A fitted model's guesses for possibly hypothetical materials (not calculations).

| Compound | Space group | Functional | Result |
|---|---|---|---|
| Ni4ZrSc2Si4 | Immm, #71 | ML-DFT (r2SCAN) | plasma frequency 2.75 eV |
| bismuth monoselenide | Fm-3m, #225 | ML-r2SCAN+rVV10 | plasma frequency 8.65 eV |
| Pd6FeTa | P4/mmm, #123 | ML-DFT (r2SCAN) | plasma frequency 2.42 eV |
| UPt2Si2 | C2/m | ML-r2SCAN, from the Fermi surface | mean plasma frequency 2.29 eV |
| La2OsSi6 | Pbam | ML-DFT (r2SCAN) | plasma frequency 2.09 eV |
| In2CaGe2 | P-3m1, #164 | ML-r2SCAN, from the Fermi surface | mean plasma frequency 1.60 eV |
| GaCa2Si | Amm2, #38 | ML-DFT (r2SCAN) | plasma frequency 2.63 eV |
| CaGe6Ir2 | C2/m, #12 | ML-DFT (r2SCAN) | plasma frequency 3.03 eV |
| Ni6LiSi6 | R-3m, #166 | ML-DFT (r2SCAN) | plasma frequency 4.11 eV |
| Pt2Tl3Nb2Y5Gd12 | Pmm2, #25 | ML-DFT (r2SCAN) | plasma frequency 1.75 eV |
| Co12Ga2Al9Sc24La6 | Pm, #6 | ML-DFT (r2SCAN) | plasma frequency 1.31 eV |
| Al5Ir3Lu2 | Ibam, #72 | ML-DFT (r2SCAN) | plasma energy in r2SCAN 2.43 eV |